The following values are all machine-learning estimates of the named functional's results, rather than calculations or measurements. Some random noise has been added.

With the estimated HSE06 hybrid DFT functional, the binding energy (positive if they attract) (between neutral defects) for the complex formed by an interstitial Zr atom and substitutional Se (Zr_i–Se_Ge) in germanium works out to about 1.6 eV.
For a system consisting of a beryllium–boron defect pair (Be_Cd–B_Cd) in cubic CdTe, the estimated HSE06 hybrid DFT binding energy E_b for neutral pair from neutral constituents (energy released on pairing) is 0.2 eV.
With the estimated HSE06 hybrid DFT functional, the overall cluster binding energy (all species neutral, positive when more stable than the fully separated parts) for a single Te2BV defect in diamond cubic silicon (Fd-3m) works out to about 6.46 eV.
For Cd on Si's site next to Nb on Ge's site in zinc-blende SiGe (F-43m, an ordered alloy), we find the estimated HSE06 hybrid DFT pairing energy (neutral pair from neutral constituents, positive if bound) to be 1.0 eV.
For reference, the estimated r2SCAN meta-GGA segregation energy per atom (most stable interface position minus a position inside the semiconductor) for the Pd interstitial at the SiGe(110) face beneath a layer of HfSi (remark: an idealized interface) is -2.0 eV.
Turning to a Cd–Mn defect pair (Cd_{Ge}–Mn_{i}) in zincblende Si0.5Ge0.5 (alloy in an ordered configuration), the estimated HSE06 hybrid DFT binding energy (positive if they attract) (between neutral defects) amounts to 2.16 eV.
For reference, the estimated HSE06 hybrid DFT binding energy of the complex (energy cost of separating the pair) for neutral defects for C on Ge's site next to Mg on Si's site in zinc-blende SiGe (F-43m, an ordered alloy) is 1.1 eV.
Property: segregation energy (minimum dopant energy over interface sites minus its energy within the semiconductor); system: the Zn_Ge substitutional defect at an interface site in the Fe (bcc)/Ge(110) stack (remark: an idealized interface); estimated r2SCAN meta-GGA value: -1.1 eV.
The entry for the Se-on-Ge substitution placed at the Ir2Si-on-Ge(110) interface (remark: an idealized interface) records the estimated r2SCAN meta-GGA segregation energy per dopant atom as -2.3 eV.
The table lists the estimated r2SCAN+rVV10 interfacial work of separation (both surfaces relaxed, impurity retained by the one that binds it more strongly) for Mo(110) on TaN(001) (rock salt type) with Ti impurities at 1.0e15 cm⁻² between them (remark: this method has passed no lab check, and failed one on pairs that react) as 3.77 J/m2.
The value we adopt for the estimated HSE06 hybrid DFT attachment energy (one extra neutral interstitial joining a neutral cluster, positive if bound) of a single Nb interstitial attached to a cluster of four Sb substituted next to a vacancy in Si-I is 1.4 eV.
For a film of Cr(110) on HfO2(101) (tetragonal zirconia type) with 12.5 N atoms per square nanometre at the interface (remark: this method failed a lab check: a work of adhesion's change between two substrates), the estimated r2SCAN+rVV10 work of adhesion (energy per area to part the interface into relaxed surfaces, leaving the impurity where the energy is lower) is 1.5 J/m2.
According to estimated HSE06 hybrid DFT, the complex binding energy for neutral pair from neutral constituents (energy released on pairing) for a nearest-neighbor Fe_i–Ag_i pair in zinc-blende AsGa (F-43m) equals about 0.5 eV.
For the relaxed work of adhesion for an overlayer of Cr(110) on B-terminated aluminium diboride-structured ScB2(11-21) with 7.2e14 N atoms per square centimetre at the buried interface (remark: not checked against measurements), the estimated r2SCAN meta-GGA value is about 4.1 J/m2.
Estimated binding energy E_b for neutral defects (energy cost of separating the pair) for a F interstitial defect paired with a Hf interstitial defect in 2H-molybdenum disulfide (estimated HSE06 hybrid DFT): 2.6 eV.
The binding energy (positive means attraction) for neutral defects that estimated HSE06 hybrid DFT assigns to the F-Ta pair (F_Si–Taᵢ) in zinc blende Si₀.₅Ge₀.₅ (F4̄3m, No. 216, an ordered alloy) is 2.6 eV.
For Ti_i–As_O in m-hafnium dioxide, we find the estimated HSE06 hybrid DFT binding energy Eb (neutral pair from neutral constituents, positive means attraction) to be 3.80 eV.
For an Al_i-Na_i pair in silicon-I, the estimated HSE06 hybrid DFT Eb (> 0 is attractive) for neutral defects is 1.04 eV.
